Surrogate-model predictions

[ML-r2SCAN+rVV10] tetragonal MoO2(100) on cubic DyH2(111): interface separation energy = 2.6 J m-2
[ML-r2SCAN+rVV10] orthorhombic TiSi(210) on rhombohedral GaF3(01-12) (remark: this method failed a lab check: work of separation): interface separation energy = 1.1 J m-2
[ML-r2SCAN+rVV10] fluorite CaF2(110) on cubic LiCl(100): interface separation energy = 0.5 J m-2
[ML-r2SCAN+rVV10] hexagonal Mg(0001) on fcc Pt(100): interface separation energy = 4.5 J m-2